Task: estimate the ML-r2SCAN+U result for the (10$\bar{1}$0) facet of hexagonal TaCa$_2$AsO$_4$ (space group P6$_3$/m) (from the bulk band edges).
Answer: ionization potential 3.76 eV

Task: estimate the ML-r2SCAN+rVV10 result for the (100) facet of orthorhombic germanium selenide (space group Pnma) (from the bulk band edges).
Answer: ionization potential 4.87 eV

Q: What does ML-r2SCAN give for the (111) facet of cubic BiAgBa$_2$ (space group Fm$\bar{3}$m) (from the bulk band edges)?
A: The ionization potential is 2.40 eV.

Q: What does ML-HSE06 give for the (102) surface of Hg3ZnTe4 (space group I-42m) (from the bulk band edges)?
A: The ionization potential is 5.33 eV.

Task: estimate the ML-HSE06 result for the (100) facet of orthorhombic sodium triborate (space group Pna2$_1$) (from the bulk band edges).
Answer: ionization potential 8.70 eV

Task: estimate the ML-HSE06 result for the (0001) facet of trigonal Mo$_2$AgCs$_3$O$_8$ (space group P$\bar{3}$m1) (from the bulk band edges).
Answer: ionization potential 5.94 eV

Task: estimate the ML-HSE06 result for the (110) facet of orthorhombic Cd$_8$Te$_6$SeS (space group Pmn2$_1$) (from the bulk band edges).
Answer: ionization potential 5.87 eV

Task: estimate the ML-r2SCAN result for the (110) facet of orthorhombic SmBO$_2$Te (space group Cmc2$_1$) (from the bulk band edges) (remark: 4f levels left out).
Answer: ionization potential 4.85 eV